Surrogate-model predictions

compound & space group & system & functional & remark & result \\
\hline
monoclinic HfO$_{2}$ & - & F-on-O substitution complexed with a P-on-O substitution (FO–PO) & estimated HSE06 hybrid DFT & shallow levels aren't counted & (+8/+6) transition level above the valence band 0.92 eV \\
4H-CSi & - & N-on-C substitution complexed with a Pd-on-Si substitution (NC–PdSi) & ML-estimated HSE06 hybrid DFT & - & binding energy E$_{b}$ (positive = bound) for neutral pair from neutral constituents 3.16 eV \\
wurtzite GaN & - & diffusion of interstitial Ge, q=0 & surrogate HSE06 hybrid DFT & - & migration barrier 1.17 eV \\
α-Al$_{2}$O$_{3}$ & R-3c & Mn-on-Al substitution complexed with a P-on-Al substitution (MnAl–PAl) & ML-estimated HSE06 hybrid DFT & - & binding energy E$_{b}$ (positive = bound) for neutral pair from neutral constituents 2.16 eV \\
monoclinic Ga$_{2}$O$_{3}$ & - & Mo-on-Ga substitution complexed with a S-on-O substitution (MoGa–SO) & ML-HSE06 hybrid DFT & shallow levels aren't counted & (+1/0) donor level above the valence band 3.06 eV \\
monoclinic O$_{2}$Zr & - & Ba-on-Zr substitution complexed with an In-on-Zr substitution (BaZr–InZr) & ML-predicted HSE06 hybrid DFT & shallow levels aren't counted & (0/-1) acceptor level above the valence band 0.83 eV \\